Approximate values: calculated results with some random noise added.

The predicted maximum saddle-point energy of jumps in which the solute moves for diffusion of the Mo_Au-V_Au complex in fcc Au, using approximate r2SCAN, is 0.9 eV.
Approximate HSE06 | Cu migration by the vacancy mechanism in ZnTe (F-43m, zinc-blende, on Zn's site, paired with a vacancy of Zn, charge -2, unpaired electrons: 1) (remark: At the lowest form or the saddle a carrier is only weakly bound, and spreads over much of the supercell) | maximum saddle-point energy of jumps in which the solute moves | 1.58 eV
System: Si migration by the vacancy mechanism in Al (Fm-3m, fcc, on Al's site, paired with a vacancy of Al); functional: approximate r2SCAN; maximum saddle-point energy of jumps in which the solute moves: 1.2 eV.
The value we adopt for the approximate r2SCAN maximum saddle-point energy of jumps in which the solute moves of diffusion of the As_Si-V_Si complex in 4H-SiC (q=-2, unpaired electrons: 1) is about 2.74 eV.
With approximate r2SCAN, the maximum saddle-point energy of jumps in which the solute moves for diffusion of the Al_Ti-V_Ti complex in hcp Ti is 0.77 eV.
Based on approximate r2SCAN, the maximum saddle-point energy of jumps in which the solute moves for Cu migration by the vacancy mechanism in Ta (Im-3m, bcc, on Ta's site, paired with a vacancy of Ta) is estimated at 0.98 eV.
With exchange and correlation described by approximate r2SCAN, the maximum saddle-point energy of jumps in which the solute moves for diffusion of the Sc_Ti-V_Ti complex in rutile TiO₂ (q=-5) (remark: The guest and the vacancy have formal charges of one sign, so they may repel, and be kept together only by the definition) is about 2.2 eV.
The maximum saddle-point energy of jumps in which the solute moves that approximate r2SCAN assigns to diffusion of the N_O-V_O complex in polar orthorhombic HfO₂ (q=+1) is about 1.6 eV.
Here the maximum saddle-point energy of jumps in which the solute moves for diffusion of the Ga_Si-V_Si complex in 4H-SiC (q=-1, unpaired electrons: 2) is given by approximate HSE06 as 4.5 eV.
What does approximate r2SCAN give for the maximum saddle-point energy of jumps in which the solute moves of diffusion of the Al_Ta-V_Ta complex in rock-salt TaC (remark: The lowest form has the vacancy as far from the guest as the definition allows, so they may repel, and be kept together only by the definition)? 2.43 eV.
For Al migration by the vacancy mechanism in NiSi2 (Fm-3m, fluorite-type, on Ni's site, paired with a vacancy of Ni) (remark: In r2SCAN the search met a form with two or more host atoms on other elements' sites, 3.2 eV under the path's top), approximate r2SCAN gives the maximum saddle-point energy of jumps in which the solute moves as 3.40 eV.
Density functional theory with approximate r2SCAN puts the maximum saddle-point energy of jumps in which the solute moves for diffusion of the S_N-V_N complex in rock-salt TiN at 3.39 eV.
The short answer is that the approximate r2SCAN maximum saddle-point energy of jumps in which the solute moves for diffusion of the Sn_Ir-V_Ir complex in fcc Ir is about 1.10 eV.
In the case of Ta migration by the vacancy mechanism in Ni (Fm-3m, fcc, on Ni's site, paired with a vacancy of Ni), the maximum saddle-point energy of jumps in which the solute moves from approximate r2SCAN is about 0.49 eV.
System: diffusion of the Be_In-V_In complex in zinc-blende InP (q=-4) (remark: The guest and the vacancy have formal charges of one sign, so they may repel, and be kept together only by the definition); functional: approximate HSE06; maximum saddle-point energy of jumps in which the solute moves: 2.42 eV.
For diffusion of the Zn_Ti-V_Ti complex in rock-salt TiC (remark: The search reached its limit of time before it had tried every likely hop, so a lower path is likelier than usual; The C atoms round a vacancy of Ti can bond to each other in many ways, of which a search meets only some), we find the approximate r2SCAN maximum saddle-point energy of jumps in which the solute moves to be 3.6 eV.
According to approximate r2SCAN, the maximum saddle-point energy of jumps in which the solute moves for Ag migration by the vacancy mechanism in Mo (Im-3m, bcc, on Mo's site, paired with a vacancy of Mo) equals about 0.30 eV.
In the approximate r2SCAN description of diffusion of the Sn_Zn-V_Zn complex in zinc-blende ZnTe (q=0), the maximum saddle-point energy of jumps in which the solute moves is about 1.25 eV.
